ML-r2SCAN+rVV10 gives HfSbCl₄ (space group C2/m, no. 12) a G of 8.2 GPa.
ML-r2SCAN meta-GGA gives Al₇NbZr₁₂O₄₈ (space group P1, no. 1) a G of 60 GPa.
ML-r2SCAN meta-GGA gives K3As (space group P63/mmc) a G of 7.7 GPa.
ML-r2SCAN meta-GGA gives In2Ge (space group P63/mmc) a G of 10.8 GPa.
ML-r2SCAN meta-GGA predicts that CuK (space group P4/mmm, no. 123) has a G of 7.0 GPa.
ML-r2SCAN meta-GGA predicts that ScSiMo₂C₃ (space group P1, no. 1) has a G of 123 GPa.
ML-r2SCAN+U predicts that SrV₉Cl₂₂O₂F₅ (space group P2, no. 3) has a G of 11.5 GPa.
ML-r2SCAN+U gives Mg4Al2CoWO11 (space group P-1) a G of 99 GPa.